1. BiCu₁₂Hf₃O₁₅Y₃ (space group P1), vanadium substitutional on copper: ML-HSE06 (remark: further charges may be stable) charge-state transition level (−/0) referenced to the VBM 1.54 eV
2. film of R3m MoS₂ (0001) on P6₃mc AlN (101̄0): ML-r2SCAN+rVV10 (remark: this method failed a lab check) work of separation per unit area 0.49 J/m2
3. Cl₈Fr₃Nb (space group P6₃mc): ML-HSE06 estimated bandgap 2.33 eV
4. CuO₆TiW (space group P3̄1c), at a temperature of 300 K: ML-r2SCAN κ_lat without phonon-isotope scattering 2.83 W/mK